To the reader: each result here is what a machine-learned model estimates the named functional would give, not a calculation or measurement. Some random noise has been added.

The ML-predicted HSE06 data give the pair binding energy for a pair of adjacent defects in SiGe comprising one Ta atom in an interstitial position and Ga occupying one Si site (remark: all defects neutral) as about 1.53 eV.
For the segregation energy per atom (most stable interface position minus a position inside the semiconductor) for the ScPd3 (relaxed from COD 1523568)/Si(111) heterointerface hosting the Na_i defect (remark: an idealized interface), the ML-predicted r2SCAN value is -2.8 eV.
For the W_i defect next to an extra Zn atom between lattice sites in anatase TiO2, the pair binding energy (energy of the isolated neutral defects minus that of the neutral pair) expected from ML-predicted HSE06 is -0.49 eV.
For an interstitial Hf atom next to one Br atom in place of a host O atom in rutile GeO2 (remark: all defects neutral), ML-predicted HSE06 gives the defect-pair binding energy as -1.4 eV.
When the Pt(111)/TiO2(110) (rutile structure) interface after the addition of S at 3.9 atoms per nm² (remark: this method failed a lab check: a work of adhesion's change between two substrates) is treated with ML-predicted r2SCAN+rVV10, the interfacial work of separation (both surfaces relaxed, impurity retained by the one that binds it more strongly) is 0.2 J/m2.
For substitutional C on the Ge site and an extra F atom between lattice sites on neighbouring sites in SiGe, ordered as zinc blende (the real alloy is random), ML-predicted HSE06 gives the pair binding energy (energy of the isolated neutral defects minus that of the neutral pair) as 0.9 eV.
As for one Cl atom in an interstitial position placed at the CaBi2-on-Si(001) interface (remark: an idealized interface), the segregation energy (minimum dopant energy over interface sites minus its energy within the semiconductor) with ML-predicted r2SCAN comes out at -5.4 eV.
With the ML-predicted r2SCAN+rVV10 functional, the relaxed work of adhesion for Cd(0001) on NiGe(111) (MnP structure) with 1/3 ML of N where the two meet (remark: this method has passed no lab check, and failed one on pairs that react) works out to 1.1 J/m2.
Note that the ML-predicted r2SCAN dopant segregation energy (positive if the dopant prefers the semiconductor interior to every interface site) for one N atom in an interstitial position where RhGe meets SiGe(110) (remark: an idealized interface) is -1.8 eV.
As for Re on the Ge sublattice in the first coordination shell of an extra Pd atom between lattice sites in SiGe, the pair binding strength (energy by which the neutral pair lies below its separate neutral constituents) with ML-predicted HSE06 comes out at 1.7 eV.
We consider the Pd_i defect at an interface site in the VGe2 (CrSi2 type)/Si(110) stack (remark: an idealized interface), for which the ML-predicted r2SCAN segregation energy (dopant energy at the best interface site minus that inside the semiconductor) is -2.0 eV.
